Estimates, from a fitted model

Columns: ML-estimated volume per atom V₀ [Å³]; ML-estimated formation enthalpy [eV/atom]
ThSi2Ir3, 16.32 -1.0
TbTh3Ta3Fe9Cu6, 16.05 -0.13
Np2TlSe6, 26.7 -1.1
Sr2LuPaO6, 15.22 -3.7
UIO5, 16.53 -2.1
AcB3H12, 11.08 -0.26
NpGe2Rh2, 17.35 -0.75
cubic ThCa0.05Mg2.95 (space group #225), 25.5 -0.06
PuAl2S4C4Cl7, 24.8 -0.9
RbZrUTe5, 33.5 -1.1
U2.9Ce0.1Sb4, 26.7 -0.69
RbUBAs2O10, 15.52 -2.3
NpAs2H2CO8, 13.25 -1.8
Np2Na2SrVO9, 13.48 -3.0
Pu2Mo3S11Br2Cl3, 25.1 -1.1
PdPuGa4, 18.06 -0.61
cubic BaSrMgUO6 (space group #225), 14.26 -3.4
Pu4Al5Br2, 23.2 -0.9
Pa9O11I2CdS, 17.84 -2.9
monoclinic NpKO3F6 (space group #5), 16.20 -2.4
NpTe2, 29.0 -1.1
Mg3U, 23.8 0.04
ThSnS, 25.0 -1.5
PaTlF6, 16.96 -3.4